triclinic AuBi2AlNbCsS11 (space group No. 2) | ML-r2SCAN+rVV10 | predicted direct band gap: 1.34 eV
monoclinic TaRhSr2O6 (space group No. 14) | ML-r2SCANh | predicted direct band gap: 2.62 eV
SmV3O9 (space group C2/c) | ML-GW (G0W0@r2SCAN) (remark: 4f levels left out) | predicted direct band gap: 5.07 eV
Li2BeP4O12 (space group Pnma) | ML-HSE06 | predicted direct band gap: 8.01 eV
monoclinic Cd3Se2O6Br2 (space group No. 12) | ML-r2SCAN+D4 | predicted direct band gap: 3.56 eV
orthorhombic Hf2ZrN4 (space group No. 63) | ML-r2SCANh | predicted direct band gap: 1.10 eV
triclinic Pb12Lu3Dy3Se3O23 (space group No. 2) | ML-HSE06 (remark: 4f levels left out) | predicted direct band gap: 2.64 eV
cubic ordered Mg0.25Zn0.75O (space group No. 221) | ML-HSE06 | predicted direct band gap: 4.49 eV
Rb2BaH4 (space group I-42d) | ML-HSE06 | predicted direct band gap: 4.10 eV
triclinic C38K8F20Mo2N2O8 (space group No. 2) | ML-r2SCAN+rVV10 | predicted direct band gap: 1.18 eV
Y3WN5 (space group Pnma) | ML-r²SCAN | predicted direct band gap: 1.70 eV
BaYMo7W2O22 (space group Pm-3m) | ML-r2SCAN0 | predicted direct band gap: 1.21 eV
monoclinic B15H8N2OS (space group No. 4) | ML-HSE06 | predicted direct band gap: 3.28 eV
orthorhombic InThCaP3 (space group No. 63) | ML-r²SCAN | predicted direct band gap: 1.26 eV
W2P4Te3Se (space group Pm) | ML-r2SCAN+rVV10 | predicted direct band gap: 0.64 eV
RbNaMnSe2 (space group I-4m2) | ML-r2SCAN+rVV10 | predicted direct band gap: 2.47 eV